Wherever a method is named below, the value is a machine-learned estimate of what it would give, not a calculation or measurement. Some random noise has been added.

We consider interstitial Mn added to a vacancy with two Bi on neighbouring lattice sites in Ge (Fd-3m), for which the estimated HSE06 trapping energy (energy released when the neutral cluster binds one more neutral interstitial) is about 2.26 eV.
The estimated r2SCAN+rVV10 value of the relaxed separation work for Nb(110) on LaOCl(001) (matlockite structure) with an amount of O equivalent to 1/4 ML between them (remark: this method failed a lab check: a work of adhesion's change between two substrates) is 0.8 J/m2.
Within the estimated r2SCAN approximation, the segregation energy (minimum dopant energy over interface sites minus its energy within the semiconductor) for the V3Sn (relaxed from COD 1540204)/Si(110) interface with a single Zr interstitial (remark: an idealized interface) takes the value -2.5 eV.
For the binding energy (separated minus paired, all defects neutral) for cuprite Cu2O containing substitutional Bi on the Cu site and N occupying one O site as nearest neighbours, the estimated HSE06 value is 1.36 eV.
Using estimated r2SCAN, we find that the work of separation (relaxed, with the impurity staying on whichever surface gives the lower energy) for the Na(110)/bixbyite-type Sc2O3(110) junction incorporating F at 1.25 monolayer coverage (remark: not checked against measurements) is 1.0 J/m².
In the case of Ni substituting for Si directly beside interstitial Cr in silicon, the binding energy (cost of moving the two defects far apart, all species neutral) from estimated HSE06 is 2.11 eV.
In this work, the relaxed work of separation (cost per unit area of detaching the film, with the impurity on the more favourable face) for Cr(110) in contact with SiO2(101) (α-cristobalite structure) across an interface containing 5.7 atoms/nm² of Cl (remark: not checked against measurements) at the estimated r2SCAN level is about 0.2 J/m2.
Q: What is the estimated HSE06 pair binding energy (neutral charge states, negative if unbound) for Be at a site normally held by Ge paired with substitutional Mg on the Ge site at nearest-neighbour distance in germanium? A: about 0.7 eV.
